{"compound": "Eu3TiNi3B6Rh9", "space_group": "P6/mmm, no. 191", "method": "ML-r2SCAN, quasi-harmonic to first order", "mean linear thermal expansion coefficient at 300 K from r2SCAN [ppm/K]": 8.7}
{"compound": "Co5O9", "space_group": "P-1, no. 2", "method": "ML-r2SCAN, quasi-harmonic to first order", "mean linear thermal expansion coefficient at 300 K from r2SCAN [ppm/K]": 5.8}
{"compound": "Ba2CaIr", "space_group": "Immm, no. 71", "method": "ML-r2SCAN, quasi-harmonic to first order", "mean linear thermal expansion coefficient at 300 K from r2SCAN [ppm/K]": 16.1}
{"compound": "LaCu2Au10", "space_group": "Fmmm", "method": "ML-r2SCAN, quasi-harmonic to first order", "mean linear thermal expansion coefficient at 300 K from r2SCAN [ppm/K]": 16.5}
{"compound": "Ge2Sm2Te5", "space_group": "P-3m1, no. 164", "method": "ML-r2SCAN+rVV10", "mean linear CTE at 300 K [ppm/K]": 16.6}
{"compound": "Fr4Cs6Na5Ta5O20", "space_group": "R32, no. 155", "method": "ML-r2SCAN+rVV10, quasi-harmonic to first order", "mean linear thermal expansion coefficient at 300 K from r2SCAN [ppm/K]": 18.3}
{"compound": "Zn2C2S3O3", "space_group": "Pc", "method": "ML-r2SCAN", "mean linear CTE at 300 K [ppm/K]": 12.3}
{"compound": "HfMoC2", "space_group": "R-3m", "method": "ML-r2SCAN, quasi-harmonic to first order", "mean linear thermal expansion coefficient at 300 K from r2SCAN [ppm/K]": 6.5}